To the reader: each result here is what a machine-learned model estimates the named functional would give, not a calculation or measurement. Some random noise has been added.

Applied to the complex formed when the F_i defect joins a vacancy whose nearest neighbours include three N in silicon, ML-HSE06 gives the trapping energy (energy released when the neutral cluster binds one more neutral interstitial) as 3.5 eV.
The short answer is that the ML-HSE06 total association energy (energy released when the vacancy and all dopants come together, all species neutral) for a vacancy whose nearest neighbours include three Si in germanium is -0.1 eV.
When silicon containing a single vanadium interstitial attached to a vacant site bordered by two Sb in substitutional positions is treated with ML-HSE06, the sequential binding energy (energy with which the preformed neutral cluster holds one further neutral interstitial) is about 2.44 eV.
The total association energy (energy released when the vacancy and all dopants come together, all species neutral) obtained with ML-HSE06 for the ZnN3V cluster in silicon is about 9.05 eV.
In the ML-HSE06 description of C at an interstitial site attached to a monovacancy with four Al substituted in its first shell in Si, the trap binding energy (last interstitial only, all species neutral, positive if trapped) is 4.9 eV.
If you need the association energy (energy released on pairing, with all species neutral) for a single Li interstitial with a substitutional N atom as its nearest neighbour in germanium, ML-HSE06 gives 1.1 eV.
The ML-HSE06 total binding energy (energy released on assembling the neutral cluster from isolated neutral defects) for a vacant site bordered by one Bi and three Te in substitutional positions in Si (Fd-3m) is 9.93 eV.
ML-HSE06 predicts the stepwise interstitial binding energy for interstitial Fe trapped by the vacancy-dopant cluster Bi2V in Si (remark: all defects neutral) to be 2.10 eV.
